Machine-learning estimates, not calculations

## Pm-3m ZrIr3(110) on P4/mmm CuAu(101)
estimated r2SCAN+rVV10 results
work of separation W_sep: 3.46 J/m^2

## VIr3(100)/BaNb4O6(100) stack
estimated r2SCAN+rVV10 results
work of separation W_sep: 3.99 J/m^2

## NaScO2(10-14)/BaGeF6(10-10) stack
estimated r2SCAN+rVV10 results
work of separation W_sep: 0.38 J/m^2

## Pm-3m Fe4N(100) on Fd-3m YRh2(111)
estimated r2SCAN+rVV10 results
work of separation W_sep: 3.48 J/m^2

## P42/nmc Nb4O5(201) on P-3m1 TiTe2(0001)
estimated r2SCAN+rVV10 results
work of separation W_sep: 0.79 J/m^2

## PdAs2(100)/CsAu(100) stack
estimated r2SCAN+rVV10 results
remark: this method failed a lab check: work of separation
work of separation W_sep: 1.1 J/m^2

## Sn(100)–Ti2N(111) interface
estimated r2SCAN+rVV10 results
remark: this method has passed no lab check, and failed one on pairs that react
work of separation W_sep: 1.99 J/m^2

## P-3m1 PdTe2(0001) on Fm-3m CaSe(100)
estimated r2SCAN+rVV10 results
remark: this method failed a lab check: work of separation
work of separation W_sep: 0.38 J/m^2

## hexagonal Co(10-11)/SrZnO2(001) stack
estimated r2SCAN+rVV10 results
remark: this method failed a lab check: work of separation
work of separation W_sep: 1.77 J/m^2

## Fm-3m Rh(110) on P21/m Bi2In4S9(100)
estimated r2SCAN+rVV10 results
remark: this method failed a lab check: work of separation
work of separation W_sep: 1.7 J/m^2

## Rb2S(110)/La2TiO5(001) stack
estimated r2SCAN+rVV10 results
work of separation W_sep: 0.98 J/m^2

## Ti5Al2C3(0001)/FeAl6(001) stack
estimated r2SCAN+rVV10 results
work of separation W_sep: 3.57 J/m^2

## ScAlN2(010) [wurtzite (10-10)]/LiC(101) stack
estimated r2SCAN+rVV10 results
work of separation W_sep: 1.67 J/m^2

## Ca(001)–YSi(111) interface
estimated r2SCAN+rVV10 results
remark: this method has passed no lab check, and failed one on pairs that react
work of separation W_sep: 1.28 J/m^2

## Hf2Te(100)/YCuS2(100) stack
estimated r2SCAN+rVV10 results
remark: this method failed a lab check: work of separation
work of separation W_sep: 0.91 J/m^2

## Cu3Ge(100)/rhombohedral LaAlO3(0001) stack
estimated r2SCAN+rVV10 results
remark: this method failed a lab check: work of separation
work of separation W_sep: 0.83 J/m^2